Machine-learning estimates, not calculations

Within ML-estimated r²SCAN+rVV10, the Ni₂B(101) [I4/mcm]/Cu₂S(101) [P4₃2₁2] interface (remark: this method failed a lab check: work of separation) is found to have a separation work of 2.38 J m⁻². Within ML-estimated r²SCAN+rVV10, the Pd(100) [Fm3̄m]/CuAl(112̄) [C2/m] interface is found to have a separation work of 4.27 J m⁻². Within ML-estimated r²SCAN+rVV10, P4/mmm NbRu(110) on I4/mcm Mo2B(101) is found to have a separation work of 5.3 J m⁻². the Mg(101̄1) [P6₃/mmc]/ZrAl₃(001) [I4/mmm] interface was studied in ML-estimated r²SCAN+rVV10, where its separation work equals 1.94 J m⁻². Within ML-estimated r²SCAN+rVV10, Rh(111) on Ta2C(01−12) (anti-CdI2 structure) (remark: this method has passed no lab check, and failed one on pairs that react) is found to have an ideal work of separation (W_sep) of 4.78 J m⁻². Fm-3m Pt(111) on Pnnm CrB4(100) was studied in ML-estimated r²SCAN+rVV10, where its separation work equals 4.57 J m⁻². the Ag₃Sn(001) [Pmmn]/Bi(011̄2) [R3̄m] interface was studied in ML-estimated r²SCAN+rVV10, where its separation work equals 0.94 J m⁻². Within ML-estimated r²SCAN+rVV10, the SrHg(110) [Pm3̄m]/BaF₂(111) [Fm3̄m] interface (remark: this method failed a lab check: work of separation) is found to have a separation work of 0.59 J m⁻². Within ML-estimated r²SCAN+rVV10, the TaN(112̄0) [P6̄2m]/Pd(100) [Fm3̄m] interface is found to have a separation work of 2.48 J m⁻². Within ML-estimated r²SCAN+rVV10, Ta₂O₅(100) with a Ce(111) overlayer (remark: this method failed a lab check: a work of adhesion's change between two substrates) is found to have an ideal work of separation (W_sep) of 1.98 J m⁻². Within ML-estimated r²SCAN+rVV10, zinc blende-structured BN(110) with an Y(0001) overlayer (remark: this method failed its lab check) is found to have an ideal work of separation (W_sep) of 2.1 J m⁻². Within ML-estimated r²SCAN+rVV10, the Ti₃AlC₂(0001) [P6₃/mmc]/SnSe(100) [Pnma] interface (remark: this method failed a lab check: work of separation) is found to have a separation work of 2.82 J m⁻².